Surrogate-model predictions

Formula & Theory & Work of interfacial separation [J m-2] \\
\hline
Ag$_3$AsS$_4$(010)/K$_2$O(111) interface & ML-r2SCAN+rVV10 & 0.39 \\
Pbcn FeAl3Si2(001) on Fd-3m PrPt2(100) & ML-r2SCAN+rVV10 & 3.42 \\